Estimates, from a fitted model

# ML-estimated electron effective mass m_e* [m₀]; ML-estimated Debye temperature [K]
Mg1.88Y0.12Si = 0.418 544
Mg1.15Ga1.64Sc0.06Si0.15O4 = 0.351 614
InCrSrS4 = 0.99 273
Rb2W3SeO13 = 1.48 274